Estimated by a model fitted to DFT

At the ML-r2SCAN+rVV10 level, a film of Li(100) on AlF3(10-14) (remark: this method failed a lab check: work of separation) shows a W_sep of 1.18 J m-2.
According to ML-r2SCAN+rVV10, a film of Mg(0001) on Ni(111) has a W_sep of 2.93 J m-2.
According to ML-r2SCAN+rVV10, a film of Co2FeAl(100) on Fe2B(101) has a W_sep of 3.74 J m-2.
At the ML-r2SCAN+rVV10 level, a film of NdHg(110) on TaON(100) (remark: this method failed a lab check: work of separation) shows a W_sep of 1.81 J m-2.
According to ML-r2SCAN+rVV10, a film of Cu(100) on YSi(010) has a W_sep of 2.29 J m-2.
At the ML-r2SCAN+rVV10 level, a film of SrTl(111) on InF3(01-12) (remark: this method failed a lab check: work of separation) shows a W_sep of 2.86 J m-2.
According to ML-r2SCAN+rVV10, I4/mmm TiH2(112) on Fm-3m BaS(100) (remark: this method failed a lab check: work of separation) has a W_sep of 1.23 J m-2.
At the ML-r2SCAN+rVV10 level, a film of CoSi2(111) on Cu3Al(001) shows a W_sep of 2.64 J m-2.
At the ML-r2SCAN+rVV10 level, a film of Ta(110) on Tc(10-10) shows a W_sep of 5.56 J m-2.
At the ML-r2SCAN+rVV10 level, a film of RhF3(10-14) on CdO(100) shows a W_sep of 1.4 J m-2.
At the ML-r2SCAN+rVV10 level, Cmcm ZrTe5(010) on Im-3m W(111) shows a W_sep of 1.91 J m-2.
At the ML-r2SCAN+rVV10 level, a film of CdSiAs2(110) on tetragonal BaTiO3(110) shows a W_sep of 1.28 J m-2.
According to ML-r2SCAN+rVV10, a film of CaAg(010) on PbI2(0001) [4H polytype] (remark: this method failed a lab check: work of separation) has a W_sep of 0.72 J m-2.
At the ML-r2SCAN+rVV10 level, a film of V2AlC(0001) on VB2(10-11) shows a W_sep of 5.25 J m-2.
According to ML-r2SCAN+rVV10, a film of KMgH3(110) on ZnSiAs2(110) has a W_sep of 1.21 J m-2.
At the ML-r2SCAN+rVV10 level, a film of Au(110) on Ru2B3(10-11) shows a W_sep of 2.84 J m-2.
At the ML-r2SCAN+rVV10 level, a film of hexagonal Co(10-10) on AlN(11-20) (remark: this method failed a lab check: work of separation) shows a W_sep of 2.16 J m-2.
According to ML-r2SCAN+rVV10, a film of YAg(110) on Cu2SiS3(010) (remark: this method failed a lab check: work of separation) has a W_sep of 2.19 J m-2.
At the ML-r2SCAN+rVV10 level, Cd(0001) on Y-ended YB2(11−21) (aluminium diboride structure) (remark: this method has passed no lab check, and failed one on pairs that react) shows a W_sep of 1.61 J m-2.
At the ML-r2SCAN+rVV10 level, I4/mmm TiAl3(112) on C2/c Y2MoO6(010) (remark: this method failed a lab check: work of separation) shows a W_sep of 2.18 J m-2.
At the ML-r2SCAN+rVV10 level, P63/mcm Hf5Ge3(10-10) on F-43m GaN(110) (remark: this method failed a lab check: work of separation) shows a W_sep of 3.56 J m-2.
At the ML-r2SCAN+rVV10 level, Pm-3m VRh3(110) on Fd-3m LiGa(110) shows a W_sep of 3.39 J m-2.
At the ML-r2SCAN+rVV10 level, Pmmn RuB2(001) on Pmc21 AlInN2(010) [wurtzite (10-10)] (remark: this method failed a lab check: work of separation) shows a W_sep of 2.62 J m-2.
At the ML-r2SCAN+rVV10 level, a film of Mo2N(100) on HfH2(101) shows a W_sep of 3.23 J m-2.